Surrogate-model predictions

{"formula": "Si", "sg": "Fd-3m", "case": "interstitial Cl diffusion, diamond-cubic, charge -1", "xc": "estimated HSE06", "migration barrier [eV]": 1.27}
{"formula": "wurtzite GaN", "case": "lanthanum on the gallium site paired with silicon replacing a nitrogen atom", "xc": "ML-HSE06", "complex binding energy, La_Ga(0) + Si_N(+3) → La_Ga–Si_N(+3) [eV]": 1.38}
{"formula": "o-HfO2", "sg": "Pca21", "case": "Si_Hf-F_i pair", "xc": "estimated HSE06", "pair binding energy for a Fermi level at mid-gap [eV]": 0.8}
{"formula": "Hf0.5Zr0.5O2 in hafnia's polar orthorhombic form, with Hf and Zr in alternate (001) planes", "case": "S on the O sublattice next to a single K interstitial", "xc": "surrogate HSE06", "complex binding energy, S_O(+2) + K_i(+1) → S_O–K_i(+3) [eV]": -0.08}
{"formula": "bulk 2H-WSe2", "case": "Al_W substitution paired with a Ca atom occupying a W site", "xc": "surrogate HSE06", "remark": "shallow levels aren't counted", "transition level above valence band (0/-1) [eV]": 0.41}
{"formula": "quartz (SiO2)", "sg": "P3221", "case": "Zn on Si's site next to a vacancy of O", "xc": "ML-predicted HSE06", "remark": "shallow levels aren't counted", "charge transition level (+1/0) below the conduction band minimum [eV]": 6.13}
{"formula": "θ-Al2O3", "sg": "C2/m", "case": "P_Al substitution beside Li in place of one Al atom", "xc": "surrogate HSE06", "remark": "shallow levels aren't counted", "energy of the +1/0 transition above the valence band top [eV]": 0.74}
{"formula": "bulk hexagonal BN", "case": "extra, interstitial H atom beside I in place of one N atom", "xc": "surrogate HSE06", "equilibrium binding energy at the conduction band's bottom [eV]": 0.87}
{"formula": "ZnTe", "case": "Br interstitial in the +1 charge state, zinc-blende", "xc": "surrogate HSE06", "migration energy [eV]": 0.65}
{"formula": "β-Si3N4", "case": "B on Si's site next to Sn on Si's site", "xc": "estimated HSE06", "remark": "shallow levels aren't counted", "ε(0/-1) above the valence band maximum [eV]": 0.9}
{"formula": "SiGe, ordered as zinc blende (the real alloy is random)", "case": "one Mn atom in an interstitial position immediately neighbouring an extra O atom between lattice sites", "xc": "ML-HSE06", "binding energy (attraction positive) for Mn_i(+2) + O_i(0) → Mn_i–O_i(+2) [eV]": 0.48}
{"formula": "β-Ga2O3", "case": "F substituting for O next to a Cl_i interstitial", "xc": "surrogate HSE06", "binding energy for E_F pinned at the conduction band's bottom [eV]": 1.3}
{"formula": "3C-SiC", "sg": "F-43m", "case": "W in place of one C atom next to a H interstitial", "xc": "ML-estimated HSE06", "defect-pair binding energy for W_C(+2) + H_i(+1) → W_C–H_i(+3) [eV]": -0.43}
{"formula": "rhombohedral LaAlO3", "sg": "R-3c", "case": "vacant La site and the B_Al substitutional defect side by side", "xc": "ML-predicted HSE06", "binding energy (positive if they attract) (between neutral defects) [eV]": 1.11}
{"formula": "C", "sg": "Fd-3m", "case": "vacancy-mediated Cu diffusion, diamond-cubic, on C's site, paired with a vacancy of C, charge -2", "xc": "surrogate HSE06", "migration barrier [eV]": 6.75}
{"formula": "MgO", "sg": "Fm-3m", "case": "C on O's site next to F on O's site", "xc": "surrogate HSE06", "binding energy (positive if they attract) (C_O(-1) + F_O(+1) → C_O–F_O(0)) [eV]": 0.63}
{"formula": "Cu2O", "sg": "Pn-3m", "case": "carbon replacing an oxygen atom next to a hydrogen interstitial", "xc": "estimated HSE06", "remark": "shallow levels aren't counted", "thermodynamic +1/0 level above the valence band [eV]": 0.12}
{"formula": "cubic BAs", "sg": "F-43m", "case": "interstitial H directly beside interstitial C", "xc": "estimated HSE06", "pair binding energy at total charge +1 [eV]": 1.85}
{"formula": "wurtzite ZnO", "case": "nearest-neighbour configuration of Ca occupying one Zn site and the Zr-on-Zn substitution", "xc": "ML-HSE06", "defect-pair binding energy for Ca_Zn(0) + Zr_Zn(+2) → Ca_Zn–Zr_Zn(+2) [eV]": 0.11}
{"formula": "2H-AlN", "case": "As on N's site next to B on Al's site", "xc": "estimated HSE06", "binding energy with pair and constituents neutral [eV]": 1.19}
{"formula": "tetragonal SrTiO3", "case": "nearest-neighbour pair of one Ga atom in place of a host O atom and Ga substituting for Sr", "xc": "ML-HSE06", "remark": "shallow levels aren't counted", "position of the +1/0 level above the VBM [eV]": 2.44}
{"formula": "zinc-blende ZnS", "case": "Sn substituting for Zn and an interstitial Be atom on neighbouring sites", "xc": "estimated HSE06", "remark": "shallow levels aren't counted", "+4/+2 ionization level above the VBM [eV]": 0.76}
{"formula": "rhombohedral YOF", "case": "Sb on interstitial sites, q = +3", "xc": "ML-r2SCAN", "long-range migration barrier [eV]": 2.04}
{"formula": "crystalline InGaZnO4, with Ga and Zn ordered in rows", "case": "P substituting for Ga in the first coordination shell of the V_In defect", "xc": "ML-predicted HSE06", "remark": "shallow levels aren't counted", "energy of the 0/-1 transition below the conduction band bottom [eV]": 1.91}